We note that cubic lanthanum strontium boride (La0.12Sr0.88B6) (#221) has an ML-estimated φ of 0.55 electron volts.